Output of a DFT surrogate for materials that may not exist.

Formula, Space group, Theory, Result
Sr6Ge, C2/m, ML-DFT-r2SCAN, DOS(EF) 0.6 per eV per atom
Ca8Hf7Sb3N8, I4/mmm, ML-r2SCAN+rVV10, Im ε_inter at ħω = 1 eV 12
OsPS, P21/c, ML-DFT-r2SCAN, polaronic electron mass 1.0 m_e
triclinic Sr24HfOsCa6N32, "P1, No. 1", ML-r2SCANh, predicted band gap with SOC 1.1 eV